Estimates from a network trained on simulations for real and hypothetical materials:

We ran ML-DFT (r2SCAN) on Al$_{5}$Rh$_{2}$ in P6$_{3}$/mmc and found that its ε$_{2}$ at 3 eV excluding the intraband (Drude) term is 16.7.